Machine-learning estimates, not calculations

Q: What does surrogate r2SCAN+rVV10 give for P21/m Ir4Si5(001) on Pmmn TaNi3(010)?
A: The work of separation is 4.9 J/m².